According to ML-r2SCAN, Cu6CaSi2TeO14 in No. 8 (remark: without LO-TO splitting) has a maximum zone-center phonon frequency (no LO-TO splitting) of 965 cm⁻¹. According to ML-r²SCAN+U, Sn2GeO4 in No. 88 (remark: without LO-TO splitting) has a maximum zone-center phonon frequency (no LO-TO splitting) of 740 cm⁻¹. At the ML-r2SCAN level, Ca3BeZn2O6 (calcium beryllium zinc oxide) in No. 4 (remark: without LO-TO splitting) shows a maximum zone-center phonon frequency (no LO-TO splitting) of 788 cm⁻¹. According to ML-r2SCAN, Ca2CuBe2As3 (calcium copper beryllium arsenide) in No. 194 (remark: without LO-TO splitting) has a maximum zone-center phonon frequency (no LO-TO splitting) of 498 cm⁻¹. At the ML-r2SCAN level, Sr2LaIrO6 in P21/c (remark: without LO-TO splitting) shows a maximum zone-center phonon frequency (no LO-TO splitting) of 714 cm⁻¹. At the ML-r²SCAN+rVV10 level, Cs10Si4Te2Se in No. 8 (remark: without LO-TO splitting) shows a maximum zone-center phonon frequency (no LO-TO splitting) of 419 cm⁻¹. According to ML-r2SCAN, Na5B6AtH8 in C2/c (remark: without LO-TO splitting) has a maximum zone-center phonon frequency (no LO-TO splitting) of 2460 cm⁻¹. At the ML-r²SCAN+U level, Ga2YSO6 in No. 15 (remark: without LO-TO splitting) shows a maximum zone-center phonon frequency (no LO-TO splitting) of 895 cm⁻¹. At the ML-HSE06 level, FeSr2Si3O5N3 in No. 146 (remark: without LO-TO splitting) shows a maximum zone-center phonon frequency (no LO-TO splitting) of 1100 cm⁻¹. At the ML-r²SCAN+rVV10 level, Bi3Ac3NaK7Se2S12 in No. 10 (remark: without LO-TO splitting) shows a maximum zone-center phonon frequency (no LO-TO splitting) of 300 cm⁻¹. According to ML-r2SCAN, InBaAsO5 in No. 15 (remark: without LO-TO splitting) has a maximum zone-center phonon frequency (no LO-TO splitting) of 842 cm⁻¹. According to ML-r²SCAN+rVV10, ZnInTe (zinc indium telluride) in No. 62 (remark: without LO-TO splitting) has a maximum zone-center phonon frequency (no LO-TO splitting) of 179 cm⁻¹. At the ML-r2SCAN level, Sc2Ti4V6S9 (scandium titanium vanadium sulfide) in No. 71 (remark: without LO-TO splitting) shows a maximum zone-center phonon frequency (no LO-TO splitting) of 406 cm⁻¹. At the ML-r²SCAN+rVV10 level, Pb2MgSe3 (lead magnesium selenide) in No. 11 (remark: without LO-TO splitting) shows a maximum zone-center phonon frequency (no LO-TO splitting) of 231 cm⁻¹. According to ML-HSE06, Ba2PbAmO6 (barium lead americium oxide) in No. 2 (remark: without LO-TO splitting) has a maximum zone-center phonon frequency (no LO-TO splitting) of 639 cm⁻¹. At the ML-r²SCAN+rVV10 level, C12H12CdCl2N2O2 in No. 2 (remark: without LO-TO splitting) shows a maximum zone-center phonon frequency (no LO-TO splitting) of 3371 cm⁻¹. At the ML-r²SCAN+rVV10 level, SrAg2O4 (strontium silver oxide) in No. 88 (remark: without LO-TO splitting) shows a maximum zone-center phonon frequency (no LO-TO splitting) of 608 cm⁻¹. According to ML-r2SCAN, K3In2Al3 intermetallic in No. 194 (remark: without LO-TO splitting) has a maximum zone-center phonon frequency (no LO-TO splitting) of 340 cm⁻¹. According to ML-r2SCAN, RuInHfO6 (ruthenium indium hafnium oxide) in No. 163 (remark: without LO-TO splitting) has a maximum zone-center phonon frequency (no LO-TO splitting) of 731 cm⁻¹. At the ML-r2SCAN level, Ca2RhVO6 in P21/c (remark: without LO-TO splitting) shows a maximum zone-center phonon frequency (no LO-TO splitting) of 747 cm⁻¹. According to ML-r²SCAN+rVV10, KTmZnSe3 (potassium thulium zinc selenide) in No. 194 (remark: without LO-TO splitting) has a maximum zone-center phonon frequency (no LO-TO splitting) of 241 cm⁻¹. According to ML-r²SCAN+U, Sc2MoO5 (scandium molybdenum oxide) in No. 62 (remark: without LO-TO splitting) has a maximum zone-center phonon frequency (no LO-TO splitting) of 739 cm⁻¹. According to ML-r²SCAN+U, Ba2CeSm3O8 (barium cerium samarium oxide) in No. 62 (remark: without LO-TO splitting) has a maximum zone-center phonon frequency (no LO-TO splitting) of 592 cm⁻¹. According to ML-r²SCAN+U, CaV2O9P2 in No. 62 (remark: without LO-TO splitting) has a maximum zone-center phonon frequency (no LO-TO splitting) of 1188 cm⁻¹. At the ML-r²SCAN+U level, CoSO3 in No. 167 (remark: without LO-TO splitting) shows a maximum zone-center phonon frequency (no LO-TO splitting) of 1030 cm⁻¹. According to ML-r²SCAN+rVV10, Dy6H8O3Cl4 in No. 156 (remark: without LO-TO splitting) has a maximum zone-center phonon frequency (no LO-TO splitting) of 1649 cm⁻¹. According to ML-r²SCAN+rVV10, SrZn intermetallic in No. 194 (remark: without LO-TO splitting) has a maximum zone-center phonon frequency (no LO-TO splitting) of 162 cm⁻¹. At the ML-r²SCAN+U level, MgFeF4 (magnesium iron fluoride) in No. 15 (remark: without LO-TO splitting) shows a maximum zone-center phonon frequency (no LO-TO splitting) of 532 cm⁻¹. According to ML-r2SCAN, C22H30O6S2 in P-1 (remark: without LO-TO splitting) has a maximum zone-center phonon frequency (no LO-TO splitting) of 3204 cm⁻¹. At the ML-r2SCAN level, barium aluminum oxide (BaAl2O4) in No. 173 (remark: without LO-TO splitting) shows a maximum zone-center phonon frequency (no LO-TO splitting) of 937 cm⁻¹. According to ML-r²SCAN+rVV10, trizinc diantimonide (Zn3Sb2) in No. 12 (remark: without LO-TO splitting) has a maximum zone-center phonon frequency (no LO-TO splitting) of 218 cm⁻¹. According to ML-r2SCAN, CdLaB5O10 in No. 14 (remark: without LO-TO splitting) has a maximum zone-center phonon frequency (no LO-TO splitting) of 1384 cm⁻¹.